Surrogate-model predictions

| crystal | method | separation work [J/m2] |
|---|---|---|
| P6_3/mmc lithium peroxide (10-12)/Pm-3m CsHgF3 (110) stack | ML-predicted r²SCAN+rVV10 | 1.21 |